Surrogate-model predictions

With surrogate HSE06 hybrid DFT, we obtain for F on O's site next to interstitial C in α-Al2O3 (R-3c) (remark: shallow levels aren't counted) a (2+/3+) charge transition level above the VBM of 2.05 eV.
With ML-HSE06 hybrid DFT, we obtain for the Sn_Hf-Fe_i complex in baddeleyite-type HfO2 (remark: shallow levels aren't counted) a (2−/0) charge transition level above the VBM of 4.46 eV.
With ML-predicted HSE06 hybrid DFT, we obtain for the Sn_Al-Mn_i complex in wurtzite AlN an Eb (positive means attraction) for neutral defects of 0.87 eV.
With ML-HSE06 hybrid DFT, we obtain for the N_Ga-Sn_Ga complex in alpha-GaN (remark: shallow levels aren't counted) a (+/2+) charge transition level above the VBM of 1.09 eV.
Calculations on the H_i-Zn_i complex in wurtzite ZnO with ML-estimated HSE06 hybrid DFT yield an Eb (positive means attraction) for (H_i–Zn_i)^{•••} formed from H_i^{•} + Zn_i^{••} of -0.88 eV.
Calculations on the Al_Si-Va_Si complex in α-quartz SiO2 (P3221) with estimated HSE06 hybrid DFT yield an Eb (positive means attraction) for (Al_Si–Va_Si)′′ formed from Al_Si′ + Va_Si′ of 0.69 eV.
Calculations on the Al_La-Ni_i complex in rhombohedral LaAlO3 (R-3c) with ML-predicted HSE06 hybrid DFT yield an Eb (positive means attraction) for (Al_La–Ni_i)^{••••} formed from Al_La^{×} + Ni_i^{••••} of 1.96 eV.
Calculations on the Ti_Ga-C_i complex in cubic GaP with ML-estimated HSE06 hybrid DFT (remark: shallow levels aren't counted) yield a (2−/−) charge transition level above the VBM of 2.1 eV.
Calculations on the Co_i-Na_i complex in c-Si with ML-HSE06 hybrid DFT (remark: shallow levels aren't counted) yield a (0/+) charge transition level above the VBM of 1.02 eV.
With ML-predicted HSE06 hybrid DFT, we obtain for the F_Si-N_Si complex in 4H-SiC an Eb (positive means attraction) for (F_Si–N_Si)^{•••} formed from F_Si^{••} + N_Si^{•} of 0.5 eV.
With estimated HSE06 hybrid DFT, we obtain for Hf on Si's site next to a vacancy of Si in Si2N2O (Cmc21) (remark: shallow levels aren't counted) a (4−/3−) charge transition level above the VBM of 4.41 eV.
Calculations on Mo on Zr's site next to Ta on Zr's site in monoclinic ZrO2 (P21/c) with ML-estimated HSE06 hybrid DFT yield an Eb (positive means attraction) for (Mo_Zr–Ta_Zr)′ formed from Mo_Zr′ + Ta_Zr^{×} of 0.14 eV.
Calculations on As on Ce's site next to Ge on Ce's site in fluorite CeO2 with ML-predicted HSE06 hybrid DFT (remark: shallow levels aren't counted) yield a (2+/3+) charge transition level above the VBM of 0.29 eV.
Calculations on the B_Ga-Ni_i complex in zincblende GaAs (F-43m) with ML-estimated HSE06 hybrid DFT yield an Eb (positive means attraction) for (B_Ga–Ni_i)^{•} formed from B_Ga^{×} + Ni_i^{•} of 0.12 eV.
With ML-HSE06 hybrid DFT, we obtain for the C_O-Ca_Hf complex in monoclinic ordered Hf0.5Zr0.5O2 (Pc) (an ordered alloy) an Eb (positive means attraction) for Fermi level at the host's own trapped hole's level of 1.3 eV.
Calculations on the As_In-Se_P complex in zincblende InP with surrogate HSE06 hybrid DFT yield an Eb (positive means attraction) for Fermi energy at mid-gap of 0.35 eV.